Estimated by a model fitted to DFT

crystal  theory  W_sep [J/m²]
hexagonal TaB₂(101̄1) covered by orthorhombic Cu₃Sn(021)  ML-predicted r2SCAN+rVV10  2.2
hexagonal V₂AlC(0001) covered by TiSi₂(010) [Cmcm]  ML-predicted r2SCAN+rVV10  5.1